Machine-learning estimates for known or invented materials:

ML-r2SCAN run on trigonal Ga2BrNCl2 [P3, no. 143] finished: mass per unit volume = 3.53 g/cm³
ML-r2SCAN+rVV10 run on orthorhombic TiNI [Pmmn, no. 59] finished: F_vib including zero-point energy at 1000 K = -304 meV/atom
ML-r2SCAN run on SrCu3Zn2 [Cmcm] finished: abs. cross section per particle volume (small sphere in water, 700–1350 nm) = 3.61 μm²/μm³
ML-r2SCAN run on rhombohedral AgTaF6 [R-3, no. 148] finished: Fröhlich coupling constant α for holes = 15.5
ML-r2SCAN run on SrSnZn2 [Cmcm] finished: interband imaginary permittivity ε″ at 2 eV = 24.1
ML-r2SCAN+rVV10 run on trigonal Li2ZrBr6 [P-31m, no. 162] finished: predicted direct gap E_g^dir = 3.07 eV
ML-r2SCAN run on NaAu(IO3)4 [P1], at 300 K finished: median τ of heat-carrying phonons = 7.1 ps
ML-HSE06+SOC run on InP/In0.25Al0.3125Ga0.4375As0.75P0.25 heterojunction (substrate: GaAs(001)) finished: predicted band gap of In0.25Al0.3125Ga0.4375As0.75P0.25 = 1.71 eV
ML-r2SCAN run on monoclinic MgSb3 [P2_1/m, no. 11] finished: interband imaginary permittivity ε″ at 2 eV = 23.7
ML-r2SCAN run on tetragonal PtGaSbO6 [P4_2nm, no. 102], at T = 300 K finished: 100 × τ_4ph⁻¹/τ_total⁻¹ for heat-carrying modes = 3.61
ML-r2SCAN run on tetragonal BaGe2Sb2 [P4_2mc, no. 105] finished: interband imaginary permittivity ε″ at 0.5 eV = 2.68
ML-r2SCAN+U run on trigonal Mg3Ni6TeO11 [P321, no. 150] finished: maximum local magnetic moment = 1.67 μ_B
ML-r2SCAN run on tetragonal Cu12ZnTi3 [P4/mmm, no. 123] finished: interband imaginary permittivity ε″ at 1.25 eV = 30.7
ML-r2SCAN+rVV10 and r2SCAN run on monoclinic CdSnAsP [Cc, no. 9] finished: maximum thickness-shear electromechanical coupling coefficient k² = 0.2 %
ML-r2SCAN+rVV10 run on orthorhombic Rb3VS4 [Pnma, no. 62] finished: valence-band separation E_v1 − E_v2 = 0.001 eV
ML-r2SCAN run on orthorhombic Mg2HgSiS4 [Pmn2_1, no. 31] finished: total infrared absorption intensity = 3257 km/mol